crystal	functional	remark	tensile modulus [GPa]
amorphous Si53Hf18Al18Mg11 oxide	ML-r2SCAN+rVV10	a learned potential made the glass	91
AlBOx glass (Al:B = 67:33)	ML-r2SCAN+rVV10	a learned potential made the glass	120
In0.82Ga0.11Ge0.07Ox glass	ML-r2SCAN+rVV10	a learned potential made the glass	107
amorphous As13Te85S2	ML-r2SCAN+rVV10	a learned potential made the glass	18.8
Ti0.57Zr0.33Pb0.1Ox glass	ML-r2SCAN+rVV10	a learned potential made the glass	113
zirconium yttrium oxynitride glass (Zr0.51Y0.49O0.841N0.609)	ML-r2SCAN+rVV10	a learned potential made the glass	124
amorphous Fe65Ta17B18	ML-r2SCAN	a learned potential made the glass; the modulus is about 15% above a fully relaxed glass's	173
amorphous Zr49Ti30Ba21 oxide	ML-r2SCAN+rVV10	a learned potential made the glass	95
Sb0.31Ge0.29Ga0.21Se0.19 glass	ML-r2SCAN+rVV10	a learned potential made the glass	49.9
Si0.51Cr0.49 glass (2.539 g/cm3)	ML-r2SCAN+rVV10	a learned potential made the glass	179
silicon-carbon glass (47 at.% Si and 53 at.% C, 2.618 g/cm3)	ML-r2SCAN+rVV10	a learned potential made the glass	259
glassy Ni0.48Mo0.45B0.07	ML-r2SCAN	a learned potential made the glass; the modulus is about 15% above a fully relaxed glass's	165
glassy Mo0.71Hf0.29 (2.225 g/cm3)	ML-r2SCAN+rVV10	a learned potential made the glass	135
S0.63Si0.24Ge0.13 glass	ML-r2SCAN+rVV10	a learned potential made the glass	15.0
Ta0.63N0.23H0.09O0.05 glass (1.570 g/cm3)	ML-r2SCAN+rVV10	a learned potential made the glass	159
amorphous Si59Ba26Mg15 oxide	ML-r2SCAN+rVV10	a learned potential made the glass	61
amorphous Zn83In13Ge4 oxide	ML-r2SCAN+rVV10	a learned potential made the glass	92
S0.56Te0.29Ge0.15 glass	ML-r2SCAN+rVV10	a learned potential made the glass	15.6
Te0.51Ta0.33Se0.16 glass	ML-r2SCAN+rVV10	a learned potential made the glass	35.7
amorphous Si73B21Cu6 oxide	ML-r2SCAN+rVV10	a learned potential made the glass	53
Ba0.64Li0.27Sn0.09Ox glass	ML-r2SCAN+rVV10	a learned potential made the glass	44.7
Al0.57Si0.25P0.18Ox glass	ML-r2SCAN+rVV10	a learned potential made the glass	91
amorphous Si9Te91	ML-r2SCAN+rVV10	a learned potential made the glass	18.3
amorphous Ge21Al9Se43S27	ML-r2SCAN+rVV10	a learned potential made the glass	17.7
La0.47Ge0.33Se0.2 glass	ML-r2SCAN+rVV10	a learned potential made the glass	51.7
Al0.51Ge0.31Hf0.18Ox glass	ML-r2SCAN+rVV10	a learned potential made the glass	126
Ta0.52Ti0.36Ge0.12Ox glass	ML-r2SCAN+rVV10	a learned potential made the glass	94
amorphous Si64Al30Ca6 oxide	ML-r2SCAN+rVV10	a learned potential made the glass	76
Se0.85Sc0.11Zn0.04 glass	ML-r2SCAN+rVV10	a learned potential made the glass	17.1
Te0.53As0.24Sn0.15Ge0.08 glass	ML-r2SCAN+rVV10	a learned potential made the glass	23.1
S0.43Ge0.34Te0.23 glass	ML-r2SCAN+rVV10	a learned potential made the glass	20.2
silicon zirconium boron oxynitride glass (Si0.58Zr0.36B0.06O0.788N0.788)	ML-r2SCAN+rVV10	a learned potential made the glass	137